Output of a DFT surrogate for possibly hypothetical materials.

| formula | symmetry | method | resistivity–mean free path product along the best axis [×10⁻¹⁶ Ω m²] |
|---|---|---|---|
| Hf4C2S | R-3m | ML-DFT (r2SCAN) | 24.5 |
| In6GaBi2 | Immm | ML-DFT (r2SCAN) | 13.2 |
| Mg2Pt3NiBi4 | I4 | ML-r2SCAN+rVV10 | 17.8 |
| V6Fe7 | R-3m | ML-DFT (r2SCAN) | 15.1 |
| MgPdAu | Pnma | ML-DFT (r2SCAN) | 10.7 |
| Ti2ON | P4/mmm | ML-DFT (r2SCAN) | 5.64 |
| Ca4Ga8SnRh4Au5 | Pmmm | ML-DFT (r2SCAN) | 12.4 |
| CuRu3 | Pmmn | ML-DFT (r2SCAN) | 6.42 |
| SrCa2In18Bi6 | Cmcm | ML-r2SCAN+rVV10 | 18.4 |
| SrNb4SiB4Os2 | Pmn21 | ML-DFT (r2SCAN) | 18.3 |
| Cu4FeC2 | C2 | ML-DFT (r2SCAN) | 26.8 |
| Cu2GaTe3 | Cc | ML-r2SCAN+rVV10 | 22.5 |
| Ho4Er2Fe2CoB18 | I4_1md | ML-DFT (r2SCAN) | 37.8 |
| Sr3RuRh2 | P4/mmm | ML-DFT (r2SCAN) | 10.9 |
| BaPd2Zn4 | I4/mmm | ML-DFT (r2SCAN) | 12.9 |
| LaTiIr | P4/nmm | ML-DFT (r2SCAN) | 9.3 |